Machine-learning estimates for materials that may not exist (not first-principles results):

Ca1 Te4 Y2 in P2/m, point defect Cl_i; an ML model of the study of a defect (r²SCAN+rVV10, against HSE06's band edges) (remark: further charges may be stable); mid-gap defect formation energy in the most favourable chemical-potential limit: 1.87 eV
TeOxNy glass (N/(N+O) = 0.4); ML-HSE06 hybrid DFT (remark: a learned potential made the glass); estimated energy gap including band tails: 2.45 eV
As4 Cd1 Se7 in P6_3; ML-r²SCAN+rVV10; electron effective mass: 0.58 m_0
Ga1 La5 Sn3(10-10) surface in P6_3/mcm; ML-r2SCAN meta-GGA; E_vac − E_F: 3.78 eV
Ba3 Hf4 O20 Pb9(321) surface in P1; ML-r2SCAN meta-GGA; ionization potential (IP): 4.67 eV
Ca1 Ir4 O12 in Im-3m; ML-r²SCAN+U; plasma frequency ω_p: 3.26 eV
As27Se67Si6 glass; ML-r²SCAN+D3 (remark: a learned potential made the glass); E_form: -0.08 eV/atom
MgI2(0001)/KLaTe2(10-14) heterojunction; ML-r²SCAN+rVV10 with HSE06 band edges; valence-band edge of MgI2 above that of KLaTe2: -2.11 eV
GaGe2SbO6 in P1; ML-r²SCAN+rVV10; bulk modulus K: 41.0 GPa
WP2/ZnO(10-10) stack; ML-r²SCAN with HSE06 band edges (remark: this method failed a lab check); n-type Schottky barrier height: -0.02 eV
As2 Mg4 O1 in I4/mmm; ML-r2SCAN meta-GGA (remark: without LO-TO splitting); highest Γ-point phonon frequency: 476 1/cm
SrMg9Ir2 in I41/amd; ML-r2SCAN meta-GGA; estimated electronic band gap: 0.00 eV
Rb3NaTl2Br6 in C2/m; ML-r²SCAN+rVV10; electron effective mass: 0.58 m_0
Si0.5Ge0.5/Zn0.75Cd0.25S heterostructure, (001) orientation, at the in-plane lattice constant of GaP; ML-HSE06 with spin–orbit coupling (remark: this method failed a lab check); valence-band edge of Si0.5Ge0.5 above that of Zn0.75Cd0.25S: 1.76 eV
Ag1 Au1 Cu1 Mg1 in F-43m; ML-r2SCAN meta-GGA; estimated electronic band gap: 0.00 eV
Pd3Sb2Se2 in C2/m, (001) surface; ML-RPBE; E_ads of OH (RPBE): 0.63 eV